H8 K1 La1 N4 in C2/c | ML-r2SCAN shifted to the HSE06 gap | predicted onset above band gap: 0.18 eV
Br8 Na1 Np1 Sn2 in P-1 | ML-r2SCAN+rVV10 shifted to the HSE06 gap | predicted onset above band gap: 0.24 eV
Ca1 Cd10 Se9 Te2 in P63 | ML-r2SCAN shifted to the HSE06 gap | predicted onset above band gap: 0.07 eV
Bi1 Cd1 Hg1 I1 in R-3m | ML-r2SCAN+rVV10 shifted to the HSE06 gap | predicted onset above band gap: 0.31 eV
Ge2 Na3 Pa1 Te6 in C2/m | ML-r2SCAN+rVV10 shifted to the HSE06 gap | predicted onset above band gap: 0.29 eV
Sc2Ge2SeF13 in P-31c | ML-r2SCAN+rVV10 shifted to the HSE06 gap | predicted onset above band gap: 0.05 eV
half-Heusler LiMgAs | ML-r2SCAN shifted to the HSE06 gap | predicted onset above band gap: 0.71 eV
sodium carbide in I41/acd | ML-r2SCAN shifted to the HSE06 gap | predicted onset above band gap: 0.50 eV